Estimates for ideal, clean interfaces

ML-predicted r2SCAN+rVV10 predicts that a film of Ge2As2Te5 (0001) on Cs2SnCl6 (111) has a W_sep of 0.23 J/m².
ML-predicted r2SCAN+rVV10 predicts that Cu (111) on NaF (110) (remark: this method failed a lab check: a work of adhesion's change between two substrates) has a W_sep of 0.54 J/m².
ML-predicted r2SCAN+rVV10 gives a film of ScPt3 (111) on ZrRh3 (110) a W_sep of 3.74 J/m².
ML-predicted r2SCAN+rVV10 predicts that a film of LaRh (001) on VB2 (10-12) has a W_sep of 2.97 J/m².
ML-predicted r2SCAN+rVV10 gives I4/mcm W5Si3(110) on I4/mcm V5Si3(101) a W_sep of 4.73 J/m².
ML-predicted r2SCAN+rVV10 predicts that a film of ScSb (100) on Na3OCl (100) (remark: this method failed a lab check: work of separation) has a W_sep of 0.95 J/m².
ML-predicted r2SCAN+rVV10 gives Fm-3m Mg2Sn(111) on Fm-3m Li2S(110) a W_sep of 0.79 J/m².
ML-predicted r2SCAN+rVV10 predicts that a film of TmIn3 (100) on NiSi (001) has a W_sep of 2.42 J/m².
ML-predicted r2SCAN+rVV10 gives a film of Zr3AlN (001) on VTc (110) a W_sep of 4.07 J/m².
ML-predicted r2SCAN+rVV10 predicts that a film of PtF4 (010) on tetragonal BaTiO3 (100) has a W_sep of 1.52 J/m².
ML-predicted r2SCAN+rVV10 gives a film of Ti8C5 (01-12) on TmMg (100) a W_sep of 2.36 J/m².
ML-predicted r2SCAN+rVV10 gives P63/mmc Ti(0001) on I4/m Ti4O5(101) a W_sep of 4.03 J/m².